Crystal  Symmetry  Method  Net magnetic moment [μB per atom]
tetragonal Ti5Cu3  P4/mmm, No. 123  ML-r²SCAN  0.001
cubic HfZr3BN3  Pm-3m, No. 221  ML-r²SCAN  0.000
tetragonal ordered Zn1.5Cd0.0625Hg0.4375Ru  P4/mmm, No. 123  ML-r2SCAN+rVV10  0.001
orthorhombic Cs6BaGa7Te7Cl15  Pnnm, No. 58  ML-HSE06+D3  0.000